formula  functional  remark  result
AlGaAs (75% Al)/In0.1875Al0.3125Ga0.5As0.8125P0.1875 on GaAs(001)  ML-HSE06 + SOC  this method failed a lab check  valence band offset of Al0.75Ga0.25As with respect to In0.1875Al0.3125Ga0.5As0.8125P0.1875 -0.22 eV
AlAsP (12.5% P)/In0.125Al0.8125Ga0.0625As0.5Sb0.5 on InP(001)  ML-HSE06 + SOC  this method failed a lab check  valence band offset of AlAs0.875P0.125 with respect to In0.125Al0.8125Ga0.0625As0.5Sb0.5 -0.52 eV
InGaP (68.75% In)/MgSe on InP(001)  ML-HSE06 + SOC  this method failed a lab check  valence band offset of In0.6875Ga0.3125P with respect to MgSe 1.43 eV
In0.3125Ga0.6875As0.4375P0.5625/In0.625Al0.1875Ga0.1875As on Ge(110)  ML-HSE06 + SOC  this method failed a lab check  valence band offset of In0.3125Ga0.6875As0.4375P0.5625 with respect to In0.625Al0.1875Ga0.1875As -0.37 eV
AlPSb (31.25% Sb)/In0.5Al0.5As0.3125P0.6875 on AlAs0.9375P0.0625(001)  ML-HSE06 + SOC  this method failed a lab check  valence band offset of AlP0.6875Sb0.3125 with respect to In0.5Al0.5As0.3125P0.6875 0.38 eV
AlP/AlAsP (81.25% P) on AlP(110)  ML-HSE06 + SOC  this method failed a lab check  valence band offset of AlP with respect to AlAs0.1875P0.8125 -0.18 eV
In0.5Al0.0625Ga0.4375As/In0.8125Al0.1875P on InP(001)  ML-HSE06 + SOC  this method failed a lab check  valence band offset of In0.5Al0.0625Ga0.4375As with respect to In0.8125Al0.1875P 0.45 eV
Al0.125Ga0.875As0.625P0.375/GaPSb (6.25% Sb) on GaAs(001)  ML-HSE06 + SOC  this method failed a lab check  valence band offset of Al0.125Ga0.875As0.625P0.375 with respect to GaP0.9375Sb0.0625 -0.03 eV